Formula, Method, Remark, Result
amorphous Sn60Al34B6 oxynitride with 22% N, ML-r2SCAN+rVV10, a learned potential made the glass, E_form -1.88 eV per atom
interface of KTaO3 with AgNbO3 grown on KTaO3(001), an ML model of a dielectric-dependent hybrid with spin–orbit coupling, this method failed a lab check, band offset CBM(AgNbO3) − CBM(KTaO3) -0.64 eV